# Output of a DFT surrogate for known or invented materials (not first-principles results)

We ran ML-DFT-r2SCAN on Cd4IrRuO8 [Cmmm, No. 65] and found that its DOS at EF is 0.111 per eV per atom. We ran ML-r2SCAN+U on Sr3La2O7 [I4/mmm, No. 139] and found that its DOS at EF is 0.340 per eV per atom. We ran ML-DFT-r2SCAN on YTi4BeGe6Te2 [R-3m, No. 166] and found that its DOS at EF is 0.285 per eV per atom. When Ag3La8Pd [C2, No. 5] is calculated with ML-DFT-r2SCAN, the DOS at EF is 1.03 per eV per atom.